Surrogate-model predictions

| Crystal | Theory | Remark | Work of separation [J/m²] |
|---|---|---|---|
| Nb3Te4(10-10) [P63/m]/LiO(11-20) [P63/mmc] interface | estimated r²SCAN+rVV10 | this method failed a lab check: work of separation | 1.99 |
| Pm(0001) [P63/mmc]/Nb2B3(010) [Cmcm] interface | estimated r²SCAN+rVV10 | - | 3.1 |